# Predictions of a model fitted to DFT for known or invented materials (not calculations)

Calculations on Ti4Ga3SbRh20 (space group Pmmm) with ML-r²SCAN yield an interband ε_2 at 0.75 eV of 62.

Calculations on Pt4GeBa5 (space group C2/m) with ML-r²SCAN yield an interband ε_2 at 0.75 eV of 24.1.

With ML-r²SCAN, we obtain for Cu2Au5Zn (space group #139) an interband ε_2 at 0.75 eV of 32.3.

Calculations on CdAl14Sn (space group P4/mmm) with ML-r²SCAN yield an interband ε_2 at 0.75 eV of 97.

With ML-r²SCAN, we obtain for VSn (space group #141) an interband ε_2 at 0.75 eV of 32.2.

With ML-r²SCAN, we obtain for YAgSi2 (space group #63) an interband ε_2 at 0.75 eV of 43.0.

With ML-r²SCAN, we obtain for Mg14CdAl (space group #187) an interband ε_2 at 0.75 eV of 107.

With ML-r²SCAN, we obtain for Nb6GaIn (space group #38) an interband ε_2 at 0.75 eV of 65.

Calculations on VRh4Zn2Sn (space group P4/mmm) with ML-r²SCAN yield an interband ε_2 at 0.75 eV of 35.2.

With ML-r²SCAN, we obtain for CaMg8Pd4 (space group #139) an interband ε_2 at 0.75 eV of 55.

Calculations on Y3Mg4Ag2 (space group P21/c) with ML-r²SCAN yield an interband ε_2 at 0.75 eV of 56.

Calculations on Ta3MnInGaC (space group Cmmm) with ML-r²SCAN yield an interband ε_2 at 0.75 eV of 34.8.

With ML-r²SCAN, we obtain for CaTe2Al2 (space group I4/mmm) an interband ε_2 at 0.75 eV of 4.18.

With ML-r²SCAN, we obtain for Ti5Nb10Sn9O3 (space group P63/mcm) an interband ε_2 at 0.75 eV of 43.7.

Calculations on TiGaAg4Au4 (space group #131) with ML-r²SCAN yield an interband ε_2 at 0.75 eV of 63.

With ML-r²SCAN, we obtain for Nb4Ru5Mg (space group P4/mmm) an interband ε_2 at 0.75 eV of 45.3.

Calculations on Ba3Ni6GeB2 (space group #166) with ML-r²SCAN yield an interband ε_2 at 0.75 eV of 36.0.

Calculations on Ge5Te3 (space group P-3m1) with ML-r2SCAN+rVV10 yield an interband ε_2 at 0.75 eV of 27.7.

With ML-r2SCAN+rVV10, we obtain for Ba2ZnPt4Ag3 (space group #115) an interband ε_2 at 0.75 eV of 23.9.

Calculations on CaCuCo4 (space group #129) with ML-r²SCAN yield an interband ε_2 at 0.75 eV of 47.6.

With ML-r²SCAN, we obtain for Zr3Co2SiGa3 (space group #189) an interband ε_2 at 0.75 eV of 33.2.

Calculations on BaGeAg2Ga (space group #44) with ML-r²SCAN yield an interband ε_2 at 0.75 eV of 18.9.

Calculations on Sc3AsS2 (space group #71) with ML-r²SCAN yield an interband ε_2 at 0.75 eV of 4.71.

With ML-r2SCAN+rVV10, we obtain for TaRh2Se6 (space group #12) an interband ε_2 at 0.75 eV of 14.1.

With ML-r²SCAN, we obtain for OMg2Ga9 (space group P4/mmm) an interband ε_2 at 0.75 eV of 132.

Calculations on GeMoSe5 (space group #160) with ML-r2SCAN+rVV10 yield an interband ε_2 at 0.75 eV of 7.4.

Calculations on La3YAl7Ni4As3 (space group #166) with ML-r²SCAN yield an interband ε_2 at 0.75 eV of 24.7.

Calculations on SrRu2Sb2 (space group #129) with ML-r²SCAN yield an interband ε_2 at 0.75 eV of 39.4.

Calculations on Eu25Sn9Bi6 (space group #121) with ML-r2SCAN+rVV10 yield an interband ε_2 at 0.75 eV of 13.8.

Calculations on Mo4SnN2Sb (space group #187) with ML-r²SCAN yield an interband ε_2 at 0.75 eV of 52.

With ML-r²SCAN, we obtain for BaCaZn8Pd3Rh2 (space group #160) an interband ε_2 at 0.75 eV of 51.

With ML-r2SCAN+rVV10, we obtain for La2YPt4Sb3 (space group P-4m2) an interband ε_2 at 0.75 eV of 28.1.